Surrogate-model predictions

According to ML-predicted r²SCAN+rVV10, the CsS(101) [Immm]/zirconium oxysulfide (110) [P2_13] interface has a work of separation per unit area of 0.4 J/m^2.

According to ML-predicted r²SCAN+rVV10, the zinc(0001) [P6_3/mmc]/iron platinum (101) [P4/mmm] interface has a work of separation per unit area of 3.33 J/m^2.